Estimated by a model fitted to DFT

crystal; functional; remark; result
cubic SrTl(100)/cubic LiZn(100); ML-predicted r²SCAN+rVV10; -; work of separation (WoS) 1.53 J m⁻²
orthorhombic Ti2Se(100)/trigonal SiO2(10-10); ML-predicted r²SCAN+rVV10; this method failed a lab check: work of separation; work of separation (WoS) 2.74 J m⁻²
tetragonal NbPd3(001)/cubic Mo(100); ML-predicted r²SCAN+rVV10; -; work of separation (WoS) 4.9 J m⁻²
P21/c La2Si2O7(011) on I4/mmm CaO2(001); ML-predicted r²SCAN+rVV10; -; work of separation (WoS) 0.45 J m⁻²
Cmcm NbB(010) on P63mc CdSe(10-10); ML-predicted r²SCAN+rVV10; this method failed a lab check: work of separation; work of separation (WoS) 2.02 J m⁻²
Pm-3m LuPd(111) on P63/mcm Zr5Al3C(0001); ML-predicted r²SCAN+rVV10; -; work of separation (WoS) 3.82 J m⁻²
Li(110) on ZrSi(111) (FeB structure); ML-predicted r²SCAN+rVV10; this method has passed no lab check, and failed one on pairs that react; interfacial cleavage energy 1.89 J m⁻²
hexagonal YCu5(11-21)/hexagonal TiB2(10-11); ML-predicted r²SCAN+rVV10; -; work of separation (WoS) 3.47 J m⁻²
monoclinic Co2Al9(001)/tetragonal ZnSnSb2(100); ML-predicted r²SCAN+rVV10; this method failed a lab check: work of separation; work of separation (WoS) 1.38 J m⁻²
P63mc ZnS(0001)A on R-3m TlErS2(0001); ML-predicted r²SCAN+rVV10; -; work of separation (WoS) 0.33 J m⁻²
tetragonal Nb4O5(201)/cubic CoAl(111); ML-predicted r²SCAN+rVV10; -; work of separation (WoS) 3.09 J m⁻²
Cmcm NiB(010) on Fm-3m GeTe(100); ML-predicted r²SCAN+rVV10; this method failed a lab check: work of separation; work of separation (WoS) 1.49 J m⁻²
Pnma ZrGe(010) on Fd-3m Ca2Nb2O7(110); ML-predicted r²SCAN+rVV10; this method failed a lab check: work of separation; work of separation (WoS) 1.21 J m⁻²
I4/mmm TiAl3(001) on R-3m Ba3Nb2O8(01-12); ML-predicted r²SCAN+rVV10; this method failed a lab check: work of separation; work of separation (WoS) 1.21 J m⁻²
cubic Co(111)/hexagonal NaO(10-10); ML-predicted r²SCAN+rVV10; this method failed a lab check: work of separation; work of separation (WoS) 2.79 J m⁻²
tetragonal V3S(110)/cubic YPt2(111); ML-predicted r²SCAN+rVV10; -; work of separation (WoS) 3.15 J m⁻²